Estimates, from a fitted model

# ML-estimated energy gap [electron-volts]; ML-estimated atomic volume [Å³/atom]; ML-estimated melting temperature T_m [K]
SrAg2Ge0.6Sn0.4Se4 is 1.39, 25.8, 1115
CuIn0.16Al0.84S1.88Se0.12 is 2.85, 19.13, 1424
Co2MoSeO7 is 2.75, 12.94, 1099
Ca2InSbSe6 is 1.58, 26.6, 1097
NaGa3O5 (space group R32) is 4.36, 12.56, 1603
CsPb0.52Pt0.48CO3F is 2.82, 17.55, 948
CsAlMnSe4 (space group P21) is 1.83, 30.7, 1062
KBaH6N3 is 3.41, 12.59, 658
Te0.35Pb0.6Sn0.4Se0.65 is 0.11, 29.8, 1113
ordered SrTiSn2Se4.5S0.5 is 0.91, 26.1, 1095
LaYZn2P2O2 is 1.74, 17.41, 1891
ZnS0.87Se0.13 is 3.31, 20.1, 1798
V0.85As0.15Ag2PO6 (space group C2/m) is 2.47, 12.40, 968
AgHg1.97Sr0.03AlSe4 is 1.01, 26.1, 1130
Li3Nb4Cu3N3O10 is 1.82, 11.62, 1327
Er0.5Lu0.5CrO3 is 3.00, 10.82, 2547